Calculated results with some random noise added

4H-SiC (No. 186), Cl_C-Mg_Si; approximate HSE06; (+1/0) charge transition level above the VBM 2.18 eV
2H-WSe2 (P63/mmc), P on Se's site next to a vacancy of W; approximate HSE06 (remark: P_Se–v_W(-3) may not be converged; P_Se–v_W can rearrange into a lower defect); (-2/-3) charge transition level above the VBM 1.2 eV
h-BN, C_N; approximate HSE06; acceptor ionization energy (0/-1) 2.86 eV
hexagonal La₂O₃ (No. 164), Al_La-Oᵢ; approximate HSE06 (remark: the host may rearrange around Al_La–O_i(+2)); (+2/+1) charge transition level above the VBM 0.64 eV
low quartz (SiO₂), Sn_Si-Hᵢ; approximate HSE06; acceptor ionization energy (0/-1) 4.07 eV
Ga1 P1, N_P-Te_P; approximate HSE06 (remark: the host may rearrange around N_P–Te_P(-1)); (+1/-1) charge transition level above the VBM 1.45 eV
Ga1 N1, Be_Ga-V_Ga; approximate HSE06 (remark: Be_Ga–v_Ga can rearrange into a lower defect); (-2/-3) charge transition level above the VBM 1.82 eV
Al1 As1, C_As-V_Al; approximate HSE06 (remark: C_As–v_Al can rearrange into a lower defect); (-1/-2) charge transition level above the VBM 0.88 eV